- LiCu$_{2}$SbS$_{4}$ (I$\bar{4}$2m): ML-r2SCAN meta-GGA highest longitudinal-optic mode frequency at the Brillouin zone centre 390 cm-1
- BPH$_{6}$ (R3): ML-r2SCAN meta-GGA highest longitudinal-optic mode frequency at the Brillouin zone centre 2866 cm-1
- Ba$_{5}$V$_{3}$S$_{12}$F (P6$_{3}$/m): ML-r2SCAN meta-GGA highest longitudinal-optic mode frequency at the Brillouin zone centre 530 cm-1
- Co$_{2}$WSrO$_{6}$ (R3): ML-r2SCAN+U highest longitudinal-optic mode frequency at the Brillouin zone centre 810 cm-1
- Na$_{2}$Li$_{4}$Ag$_{2}$PdF$_{18}$ (Cm): ML-r2SCAN meta-GGA highest longitudinal-optic mode frequency at the Brillouin zone centre 648 cm-1
- K$_{2}$NaAgF$_{6}$ (Fm$\bar{3}$m): ML-r2SCAN meta-GGA highest longitudinal-optic mode frequency at the Brillouin zone centre 536 cm-1
- TbPO4 (I41/amd): ML-r2SCAN meta-GGA highest longitudinal-optic mode frequency at the Brillouin zone centre 1171 cm-1
- ordered Cs$_{0.875}$Rb$_{0.125}$Na$_{0.875}$Li$_{0.125}$O (Cmc2$_{1}$): ML-r2SCAN meta-GGA highest longitudinal-optic mode frequency at the Brillouin zone centre 521 cm-1
- Al$_{3}$Ag$_{3}$Te$_{2}$S$_{20}$ (Cm): ML-r2SCAN+rVV10 highest longitudinal-optic mode frequency at the Brillouin zone centre 513 cm-1
- MgZrSeO$_{6}$ (P$\bar{3}$1c): ML-r2SCAN meta-GGA highest longitudinal-optic mode frequency at the Brillouin zone centre 753 cm-1
- NaSm3F10 (Fm-3m): ML-r2SCAN meta-GGA highest longitudinal-optic mode frequency at the Brillouin zone centre 504 cm-1
- BaSr2Ca3Si3 (R3m): ML-r2SCAN meta-GGA highest longitudinal-optic mode frequency at the Brillouin zone centre 268 cm-1
- Na$_{4}$CdP$_{2}$ (Cc): ML-r2SCAN+rVV10 highest longitudinal-optic mode frequency at the Brillouin zone centre 325 cm-1
- Mg$_{3}$Sr$_{3}$MnO$_{8}$ (R$\bar{3}$m): ML-r2SCAN+U highest longitudinal-optic mode frequency at the Brillouin zone centre 642 cm-1
- ordered Mg$_{0.5}$Zn$_{0.5}$SiP$_{2}$ (I$\bar{4}$): ML-r2SCAN meta-GGA highest longitudinal-optic mode frequency at the Brillouin zone centre 512 cm-1
- Fr2Sr2Al2CuH13 (P21/c): ML-r2SCAN meta-GGA highest longitudinal-optic mode frequency at the Brillouin zone centre 1728 cm-1
- Ba$_{2}$Os$_{3}$O$_{8}$ (P$\bar{1}$): ML-r2SCAN+U highest longitudinal-optic mode frequency at the Brillouin zone centre 725 cm-1
- InSbS (Pm): ML-r2SCAN+rVV10 highest longitudinal-optic mode frequency at the Brillouin zone centre 309 cm-1
- CaZn$_{2}$AsP (P3m1): ML-r2SCAN meta-GGA highest longitudinal-optic mode frequency at the Brillouin zone centre 319 cm-1
- Fe$_{3}$B$_{7}$O$_{13}$Br (R3c): ML-r2SCAN+U highest longitudinal-optic mode frequency at the Brillouin zone centre 1382 cm-1
- K$_{4}$CuIn$_{5}$Se$_{10}$ (C2): ML-r2SCAN+rVV10 highest longitudinal-optic mode frequency at the Brillouin zone centre 244 cm-1
- Na$_{2}$Cu(NbO$_{3}$)$_{4}$ (P2$_{1}$/c): ML-r2SCAN meta-GGA highest longitudinal-optic mode frequency at the Brillouin zone centre 910 cm-1
- LiZn$_{4}$P$_{3}$ (P2): ML-r2SCAN meta-GGA highest longitudinal-optic mode frequency at the Brillouin zone centre 380 cm-1
- NaFe(PO$_{4}$)(OH) (P$\bar{1}$): ML-r2SCAN+U highest longitudinal-optic mode frequency at the Brillouin zone centre 3433 cm-1